Formula; Symmetry; System; Method; Remark; Result
CaAu5 on O-terminated diamond(001); -; -; ML-r²SCAN; -; specific interface energy γi -1.98 J/m2
Bi(0001) on PtSi(011) (MnP structure); -; -; ML-r2SCAN+rVV10; this method failed a lab check; work of separation W_sep 0.93 J/m2
Sr2Rh4AuGa3; P-4m2; -; ML-r²SCAN; -; compression modulus 110 GPa
CaNi6Si6; P6/mmm; neutral Si vacancy, Si-rich; ML-r²SCAN; -; formation enthalpy 0.44 eV
bismuth aluminum oxide (BiAlO3); R3c, #161; -; ML-HSE06; -; electronic dielectric constant 5.20
Ra3ZnO4; R-3c; -; ML-r2SCANh; without LO-TO splitting; ω_max(Γ) 589 cm^-1
Sb2O3(100) (valentinite type)/Zn(0001) interface; -; -; ML-r2SCAN+rVV10; this method failed a lab check; work of separation W_sep 0.30 J/m2
rubidium iron aluminum chloride (Rb4FeAlCl12); P4/mmm, #123; -; ML-r2SCAN+U+rVV10; -; predicted band-gap energy 0.38 eV